Approximate values from a learned model for known or invented materials (not simulated directly).

When the In (001)/PdSe2 monolayer junction is calculated with ML-r2SCAN+rVV10 with HSE06 band edges (remark: this method failed a lab check), the barrier height ΦBn is 0.65 eV.